crystal; symmetry; system; theory; remark; transition level above valence band (+1/0) [eV]
MgTm2O4; P21/c; vacant thulium site (VTm); ML-r²SCAN with HSE06 band edges; "further charges may be stable; 4f levels left out"; 0.86